{"compound": "TmScF6", "space_group": "R-3", "method": "ML-r2SCAN", "phonon contribution to the Helmholtz free energy (T = 1000 K) [meV per atom]": -320}
{"compound": "U2Ni21B6", "space_group": "Fm-3m", "method": "ML-r2SCAN", "phonon contribution to the Helmholtz free energy (T = 1000 K) [meV per atom]": -297}
{"compound": "La3NTe3", "space_group": "Pnma", "method": "ML-r2SCAN", "phonon contribution to the Helmholtz free energy (T = 1000 K) [meV per atom]": -470}
{"compound": "Li2CdGeTe2S2", "space_group": "C2", "method": "ML-r2SCAN", "phonon contribution to the Helmholtz free energy (T = 1000 K) [meV per atom]": -394}
{"compound": "GaGeMoSe6", "space_group": "P4_2nm", "method": "ML-r2SCAN+U", "phonon contribution to the Helmholtz free energy (T = 1000 K) [meV per atom]": -410}
{"compound": "Sr25Zn9Cu6", "space_group": "P6_3/mcm", "method": "ML-r2SCAN+rVV10", "phonon contribution to the Helmholtz free energy (T = 1000 K) [meV per atom]": -556}
{"compound": "ordered Mg0.5Zn0.5Te", "space_group": "Pna2_1", "method": "ML-r2SCAN", "phonon contribution to the Helmholtz free energy (T = 1000 K) [meV per atom]": -458}
{"compound": "MnCu2H8", "space_group": "I-42m", "method": "ML-r2SCAN+U", "phonon contribution to the Helmholtz free energy (T = 1000 K) [meV per atom]": -31}
{"compound": "PbSn3S6", "space_group": "P2_1/m", "method": "ML-r2SCAN+rVV10", "phonon contribution to the Helmholtz free energy (T = 1000 K) [meV per atom]": -414}
{"compound": "Sc6Si2Ge16Pd4Ru7", "space_group": "P1", "method": "ML-r2SCAN", "phonon contribution to the Helmholtz free energy (T = 1000 K) [meV per atom]": -373}
{"compound": "Pd3Al8", "space_group": "C2/m", "method": "ML-r2SCAN", "phonon contribution to the Helmholtz free energy (T = 1000 K) [meV per atom]": -319}
{"compound": "LiNdSe2", "space_group": "R-3m", "method": "ML-r2SCAN+rVV10", "phonon contribution to the Helmholtz free energy (T = 1000 K) [meV per atom]": -447}
{"compound": "LaGe", "space_group": "Pnma", "method": "ML-r2SCAN", "phonon contribution to the Helmholtz free energy (T = 1000 K) [meV per atom]": -477}
{"compound": "CaFe2Sb2(VO4)6", "space_group": "R-3", "method": "ML-r2SCAN+U", "phonon contribution to the Helmholtz free energy (T = 1000 K) [meV per atom]": -207}
{"compound": "PdAuRuO6", "space_group": "C2/c", "method": "ML-r2SCAN", "phonon contribution to the Helmholtz free energy (T = 1000 K) [meV per atom]": -206}
{"compound": "Ac2MnTiO6", "space_group": "P2_1/c", "method": "ML-r2SCAN+U", "phonon contribution to the Helmholtz free energy (T = 1000 K) [meV per atom]": -276}